crystal, space group, case, theory, remark, result
Ru4MnInGaAl(001) surface, Pmmm, -, ML-r2SCAN, -, work function 4.47 eV
In0.75Al0.25As0.625P0.375/Ge0.9375Sn0.0625 grown on Si0.78125Ge0.21875(001), -, -, ML-HSE06 + SOC, this method failed a lab check, electron barrier from the first layer into the second 0.09 eV
Al0.875Ga0.125Sb/In0.3125Al0.5625Ga0.125As0.4375Sb0.5625 grown on GaSb(110), -, -, ML-HSE06 + SOC, this method failed a lab check, hole barrier from the first layer into the second 0.11 eV
Lu6MoO12(10-14) surface, R-3, -, ML-r2SCAN, -, ionization energy 5.62 eV
a-Nb17.8Al15.1O67.1, -, -, ML-r2SCAN+rVV10, a learned potential made the glass, formation energy -2.99 eV/atom
Li in Ru at 650 K, -, -, ML-r2SCAN, -, free energy of segregation to grain boundaries -0.50 eV
In5Fe3W12N19, P6_3/mmc, -, ML-r2SCAN, -, plasma frequency 1.91 eV
NiGaBO4(011) surface, Imma, -, ML-r2SCAN, -, ionization energy 5.06 eV
Er5Si3 on CdSe(000-1), -, -, ML-r2SCAN with HSE06 band edges, this method failed a lab check; 4f levels left out, electron barrier -0.25 eV
Zr2In2Sn3Te, Cmcm, -, ML-r2SCAN+rVV10, -, shear modulus 44.2 GPa
Tl(ClO3)3, R-3, -, ML-r2SCAN+rVV10, -, hole mass 8.8 m_e
Ag2HgGeTe2S2, C2, N_Te center, ML-r2SCAN+rVV10 with HSE06 band edges, further charges may be stable, transition level above valence band (0/-1) 0.08 eV
HfZnSi, P6_3/mmc, -, ML-r2SCAN, -, phonon-limited resistivity at 300 K 21.3 μΩ cm
Bi2O3, P2_1/c, "S_Bi center, under the most favorable growth conditions for the defect", ML-r2SCAN with HSE06 band edges, further charges may be stable, formation energy with Fermi level in mid gap 1.66 eV
BiSbTe3, P2/m, C on Sb's site, ML-r2SCAN+rVV10 with HSE06 band edges, further charges may be stable, transition level above valence band (0/-1) 0.01 eV
Sc5Ga2N3(0001) surface, R-3m, -, an ML model of the study of adsorption in HSE06 (starting from r2SCAN's structures), -, adsorption energy of Cl by HSE06 -3.43 eV
beta-quartz-type AlPO4(10-12) surface, -, from the bulk band edges, ML-HSE06, -, ionization energy 9.71 eV
a-B20.2Ti9.5In8.4O61.9, -, -, ML-r2SCAN+rVV10, a learned potential made the glass, Young's modulus 77 GPa
Y12AlGa3N16, P-1, -, ML-r2SCANh, -, static dielectric constant 32.3
c-BN (110) contacted by PdPb2, -, -, ML-r2SCAN with HSE06 band edges, this method failed a lab check, electron barrier 2.00 eV
InP (001) contacted by YIn, -, -, ML-r2SCAN with HSE06 band edges, this method failed a lab check, electron barrier 0.02 eV
CuPd2F6, P-1, -, ML-r2SCAN, -, hole mass 5.4 m_e
LaCuZn3, Cmcm, -, ML-r2SCAN, -, plasma frequency 4.17 eV
Be4AsPt7Rh, P-62m, -, ML-r2SCAN, -, bulk modulus 221 GPa